These calculated values have been blurred a little, so none is exact.

If you need the change in band lineup (In₀.₅Ga₀.₅P minus GaAs) for N in place of As or P at the interface of In0.5Ga0.5P on GaAs(001) (0.78×10¹⁴ per cm²), approximate r2SCAN meta-GGA gives -0.02 eV.
Next is substitutional B on Si site 1 (2 Ge and 2 Si neighbors) in layer 1 of the a-Ti₀.₃₃(Si,Ge)0.67/Si₀.₅Ge₀.₅ interface (sample 2), where approximate HSE06+SOC puts the electron Schottky barrier shift ΔφBn at about 0.3 eV.
For Mg_Si at the GaP/Si(001) heterointerface (1.69×10¹⁴ per cm²), the change in the band offsets of GaP relative to Si at the approximate HSE06 hybrid DFT level of theory is 0.46 eV.
This section concerns a Σ27(115) copper grain boundary with oxygen replacing the host atom at the spacious site in a cell enlarged by a factor of 3, whose energy of segregation per defect in approximate r2SCAN meta-GGA is 0.5 eV.
With approximate PBE0, the (-1/-2) CTL above the VBM for a nearest-neighbor Li(Zn)–Li(Zn) pair in monoclinic InGaZnO₄ (indium gallium zinc oxide) (P2/m, an ordered alloy) is 1.52 eV.
